At the ML-DFT-r2SCAN level, Al4Ni15W [P-6m2, hexagonal] shows a stiffness matrix element C12 of 164 GPa.

At the ML-r²SCAN+rVV10 level, Ca4PS2 [Cmcm, orthorhombic] shows a stiffness matrix element C12 of 36 GPa.

At the ML-r²SCAN+rVV10 level, Ta2BaS6 [P-31m, trigonal] shows a stiffness matrix element C12 of 53 GPa.

According to ML-r²SCAN+rVV10, SrLaTe5Mo6S9 [P-1, triclinic] has a stiffness matrix element C12 of 34 GPa.

At the ML-DFT-r2SCAN level, SnGa12HfSe3 [P-4m2, tetragonal] shows a stiffness matrix element C12 of 39 GPa.

According to ML-DFT-r2SCAN, CrZr5N6 [C2/m, monoclinic] has a stiffness matrix element C12 of 138 GPa.

At the ML-DFT-r2SCAN level, LaY2InPd [P4/mmm] shows a stiffness matrix element C12 of 40 GPa.

According to ML-DFT-r2SCAN, Co8Ti3Sc [Cm, monoclinic] has a stiffness matrix element C12 of 118 GPa.